Ba2Pt4ZnAl3 [P42/mnm] | ML-DFT-r2SCAN | square root of the mean-square Fermi velocity: 5.82 ×10⁵ m/s
GdPtV2 [Cmcm] | ML-DFT-r2SCAN | ρ × λ (best axis): 13.9 ×10⁻¹⁶ Ω m²